Machine-learning estimates, not calculations

SrHg(110)/Cr(100) interface by surrogate r2SCAN+rVV10 -> work per unit area to separate the interface into two free surfaces 1.58 J/m^2
P42/mnm IrO2(110) on Cmc21 Mg2PN3(100) by surrogate r2SCAN+rVV10 (remark: this method failed a lab check: work of separation) -> work per unit area to separate the interface into two free surfaces 1.5 J/m^2